Estimated by a model fitted to DFT

We ran ML-HSE06 on a complex of a vacancy left by a missing O atom and Sr occupying one Al site at nearest-neighbour separation in θ-Al2O3 [C2/m] (remark: shallow levels aren't counted) and found that its transition level above valence band (+1/-1) is 4.26 eV.
We ran estimated HSE06 on the P-on-As substitution in the first coordination shell of Ta substituting for Ga in zinc-blende GaAs (remark: shallow levels aren't counted) and found that its +1/0 charge-state transition energy above the VBM is 0.84 eV.
When a single Sn atom replacing Si and a vacant Hf site on neighbouring sites in hafnon (HfSiO4) is calculated with ML-predicted HSE06 (remark: shallow levels aren't counted), the transition level above valence band (+1/0) is 1.07 eV.
When the first-neighbour pair formed by the Mg-on-Ti substitution and the Cu interstitial in anatase (TiO2) is calculated with estimated HSE06 (remark: shallow levels aren't counted), the transition level above valence band (0/-1) is 2.37 eV.
We ran ML-estimated HSE06 on Ba on B's site next to Be on B's site in h-BN [P63/mmc] (remark: shallow levels aren't counted) and found that its transition level for +1/0 relative to the VBM is 0.74 eV.
We ran ML-estimated HSE06 on Fe at an interstitial site next to the Ni-on-Hf substitution in monoclinic HfO2 (remark: shallow levels aren't counted) and found that its energy of the 0/-1 transition above the valence band top is 3.13 eV.
We ran surrogate HSE06 on one B atom in place of a host C atom and the V_C defect on neighbouring sites in C [Fd-3m] (remark: shallow levels aren't counted) and found that its thermodynamic charge transition level (-1/-2) from the valence band is 3.28 eV.
When Al on C's site next to Mg on Si's site in 4H-SiC is calculated with ML-estimated HSE06 (remark: shallow levels aren't counted), the transition level above valence band (0/-1) is 1.45 eV.